Estimated by a model fitted to DFT

estimated HSE06 predicts that a complex of a substitutional In impurity at the C site and a Be interstitial in 4H-SiC has a binding energy (positive if they attract) (In_C(-1) + Be_i(+2) → In_C–Be_i(+1)) of 2.08 eV.
ML-predicted HSE06 predicts that a complex of a substitutional Ta impurity at the In site and a H interstitial in cubic In2O3 has a binding energy (positive if they attract) (Ta_In(+2) + H_i(+1) → Ta_In–H_i(+3)) of -0.59 eV.
ML-predicted HSE06 predicts that a complex of a substitutional Re impurity at the Ga site and a Na interstitial in GaN (gallium nitride) (remark: shallow levels aren't counted) has a transition level below conduction band (+3/+2) of 2.11 eV.
surrogate HSE06 gives a complex of a substitutional Ag impurity at the Si site and a substitutional Ga impurity at the Si site in Si2N2O in Cmc21, No. 36 (remark: shallow levels aren't counted) a transition level above valence band (-3/-4) of 4.24 eV.
surrogate HSE06 gives Ca on Al's site next to interstitial Mn in alpha-Al2O3 in R-3c a binding energy (positive if they attract) (Ca_Al(-1) + Mn_i(-1) → Ca_Al–Mn_i(-2)) of 0.03 eV.
surrogate HSE06 gives Mn_i diffusion in monoclinic HfO2 (q = 0) a migration barrier of 2.68 eV.
ML-predicted HSE06 gives a complex of a substitutional Ni impurity at the B site and a F interstitial in h-BN (remark: shallow levels aren't counted) a transition level above valence band (+1/0) of 0.61 eV.
estimated HSE06 gives a complex of a substitutional B impurity at the Sn site and a substitutional C impurity at the Sn site in cassiterite (SnO2) (remark: shallow levels aren't counted) a transition level below conduction band (0/-1) of 1.33 eV.
estimated HSE06 gives a complex of a substitutional C impurity at the O site and the O self-interstitial in baddeleyite (ZrO2) a binding energy (positive if they attract) (C_O(0) + O_i(-2) → C_O–O_i(-2)) of 1.39 eV.
ML-predicted HSE06 gives Sr on Ga's site next to a vacancy of Ga in InGaZnO4 in P2/m (an ordered alloy) (remark: shallow levels aren't counted) a transition level above valence band (+1/0) of 0.77 eV.
estimated HSE06 gives Ti on Ga's site next to Y on Ga's site in zinc-blende GaP in F-43m a binding energy (positive if they attract) (Ti_Ga(-1) + Y_Ga(0) → Ti_Ga–Y_Ga(-1)) of 0.08 eV.
ML-estimated HSE06 predicts that a complex of a substitutional Mg impurity at the Ti site and a Co interstitial in anatase TiO2 in I41/amd, No. 141 has a binding energy (positive if they attract) (Mg_Ti(0) + Co_i(+3) → Mg_Ti–Co_i(+3)) of 0.54 eV.
ML-predicted HSE06 predicts that a complex of a substitutional K impurity at the Si site and a K interstitial in quartz (SiO2) in P3221, No. 154 has a binding energy (positive if they attract) (Fermi level at the valence band's top) of -0.09 eV.
ML-HSE06 gives a complex of a Co interstitial and a Mn interstitial in argutite (GeO2) a binding energy (positive if they attract) (Co_i(+1) + Mn_i(0) + e⁻ → Co_i–Mn_i(0)) of 0.84 eV.
ML-HSE06 gives a complex of a substitutional Hf impurity at the Al site and a substitutional P impurity at the N site in AlN (aluminum nitride) (remark: shallow levels aren't counted) a transition level above valence band (+4/+3) of 0.01 eV.
ML-estimated HSE06 gives Pd on Si's site next to interstitial O in diamond cubic Si in Fd-3m (remark: shallow levels aren't counted) a transition level above valence band (0/-1) of 0.94 eV.
ML-r2SCAN predicts that diffusion of the Ca_Ge-V_Ge complex in Ge (q = +2) has a migration barrier of 1.68 eV.
ML-estimated HSE06 gives F on P's site next to interstitial F in zinc-blende InP in F-43m a binding energy (positive if they attract) (F_P(+2) + F_i(-1) → F_P–F_i(+1)) of 2.04 eV.
ML-HSE06 gives a complex of a substitutional Ge impurity at the Hf site and a F interstitial in zircon-type HfSiO4 a binding energy (positive if they attract) (Ge_Hf(0) + F_i(0) → Ge_Hf–F_i(0)) of 0.52 eV.
estimated r2SCAN gives Nb_i diffusion in ordered zinc-blende SiGe (q = 0) a migration barrier of 1.99 eV.
ML-HSE06 predicts that Ti on W's site next to a vacancy of S in 2H-WS2 in P63/mmc has a binding energy (positive if they attract) (between neutral defects) of 0.36 eV.
ML-predicted r2SCAN gives Br_i diffusion in tetragonal SnO (q = +1) a migration barrier of 0.5 eV.